# Values estimated by a neural network for known or invented materials (not simulated directly)

[ML-r2SCAN with HSE06's shift] amorphous Mo55Ge45 oxide (remark: a learned potential made the glass; this method failed a lab check): estimated Tauc gap = 4.18 eV
[ML-r2SCAN with HSE06's shift] amorphous La54Hf27Al19 oxynitride with 31% N (remark: a learned potential made the glass; this method failed a lab check): estimated Tauc gap = 3.52 eV
[ML-r2SCAN with HSE06's shift] amorphous Ge56Si7Se37 (remark: a learned potential made the glass; this method failed a lab check): estimated Tauc gap = 0.65 eV
[ML-r2SCAN with HSE06's shift] amorphous 72ZrO2-18SiO2-10SrO (mol%) (remark: a learned potential made the glass; this method failed a lab check): estimated Tauc gap = 5.29 eV
[ML-r2SCAN with HSE06's shift] amorphous Ge22Sb10Se45Te23 (remark: a learned potential made the glass; this method failed a lab check): estimated Tauc gap = 1.13 eV
[ML-r2SCAN with HSE06's shift] amorphous Ge17Sb16As10Se57 (remark: a learned potential made the glass; this method failed a lab check): estimated Tauc gap = 1.42 eV
[ML-r2SCAN with HSE06's shift] amorphous 68GeO2-32HfO2 (mol%) (remark: a learned potential made the glass; this method failed a lab check): estimated Tauc gap = 4.90 eV
[ML-r2SCAN with HSE06's shift] amorphous 52TiO2-48SrO (mol%) (remark: a learned potential made the glass; this method failed a lab check): estimated Tauc gap = 4.63 eV
[ML-r2SCAN with HSE06's shift] amorphous 44.8ZnO-21.2In2O3-24.2WO3-9.7SnO2 (mol%) (remark: a learned potential made the glass; this method failed a lab check): estimated Tauc gap = 3.32 eV
[ML-r2SCAN with HSE06's shift] amorphous 53.7SiO2-32PbO-14.3Bi2O3 (mol%) (remark: a learned potential made the glass; this method failed a lab check): estimated Tauc gap = 3.96 eV
[ML-r2SCAN with HSE06's shift] amorphous 38.9Al2O3-51.4SiO2-9.7ZrO2 (mol%) (remark: a learned potential made the glass; this method failed a lab check): estimated Tauc gap = 5.78 eV
[ML-r2SCAN with HSE06's shift] amorphous 30.8B2O3-63SiO2-6.2K2O (mol%) (remark: a learned potential made the glass; this method failed a lab check): estimated Tauc gap = 7.67 eV
[ML-r2SCAN with HSE06's shift] amorphous Ge19Se43S26Te12 (remark: a learned potential made the glass; this method failed a lab check): estimated Tauc gap = 1.55 eV
[ML-r2SCAN with HSE06's shift] amorphous As68S32 (remark: a learned potential made the glass; this method failed a lab check): estimated Tauc gap = 1.32 eV
[ML-r2SCAN with HSE06's shift] amorphous 35.1B2O3-33.8GeO2-31.1SiO2 (mol%) (remark: a learned potential made the glass; this method failed a lab check): estimated Tauc gap = 6.28 eV
[ML-r2SCAN with HSE06's shift] amorphous N93Na7 oxynitride with 68% N (remark: a learned potential made the glass; this method failed a lab check): estimated Tauc gap = 4.17 eV
[ML-r2SCAN with HSE06's shift] amorphous Si15As4Ge9Hf72 (remark: a learned potential made the glass; this method failed a lab check): estimated Tauc gap = 2.82 eV
[ML-r2SCAN with HSE06's shift] amorphous Si0.94Al0.06O1.133N0.558 (remark: a learned potential made the glass; this method failed a lab check): estimated Tauc gap = 5.51 eV
[ML-r2SCAN with HSE06's shift] amorphous Al72Zr12Y12Si4 oxide (remark: a learned potential made the glass; this method failed a lab check): estimated Tauc gap = 5.71 eV
[ML-r2SCAN with HSE06's shift] amorphous As30Ge26S44 (remark: a learned potential made the glass; this method failed a lab check): estimated Tauc gap = 1.46 eV
[ML-r2SCAN with HSE06's shift] amorphous Ni60Zr22Y18 oxynitride with 60% N (remark: a learned potential made the glass; this method failed a lab check): estimated Tauc gap = 2.82 eV
[ML-r2SCAN with HSE06's shift] amorphous Cu65Si35 oxide (remark: a learned potential made the glass; this method failed a lab check): estimated Tauc gap = 3.84 eV
[ML-r2SCAN with HSE06's shift] amorphous 48.1La2O3-47.3ZrO2-4.6Nb2O5 (mol%) (remark: a learned potential made the glass; this method failed a lab check): estimated Tauc gap = 4.87 eV
[ML-r2SCAN with HSE06's shift] amorphous Bi52Si48 oxynitride with 30% N (remark: a learned potential made the glass; this method failed a lab check): estimated Tauc gap = 3.21 eV
[ML-r2SCAN with HSE06's shift] amorphous Al72Ta18Hf10 oxide (remark: a learned potential made the glass; this method failed a lab check): estimated Tauc gap = 5.10 eV
[ML-r2SCAN with HSE06's shift] amorphous P0.51La0.36Hf0.13O1.408N0.445 (remark: a learned potential made the glass; this method failed a lab check): estimated Tauc gap = 4.77 eV
[ML-r2SCAN with HSE06's shift] amorphous Hf33Pb41Se26 (remark: a learned potential made the glass; this method failed a lab check): estimated Tauc gap = 1.54 eV
[ML-r2SCAN with HSE06's shift] amorphous As76Al12Zr9Ta3 oxide (remark: a learned potential made the glass; this method failed a lab check): estimated Tauc gap = 4.77 eV
[ML-r2SCAN with HSE06's shift] amorphous Ti0.57Si0.29La0.14O1.404N0.351 (remark: a learned potential made the glass; this method failed a lab check): estimated Tauc gap = 3.63 eV
[ML-r2SCAN with HSE06's shift] amorphous Si0.39B0.35Zr0.26O1.217N0.406 (remark: a learned potential made the glass; this method failed a lab check): estimated Tauc gap = 4.27 eV
[ML-r2SCAN with HSE06's shift] amorphous La94Hf6 oxide (remark: a learned potential made the glass; this method failed a lab check): estimated Tauc gap = 4.91 eV
[ML-r2SCAN with HSE06's shift] amorphous Si0.9La0.1O0.205N1.163 (remark: a learned potential made the glass; this method failed a lab check): estimated Tauc gap = 4.49 eV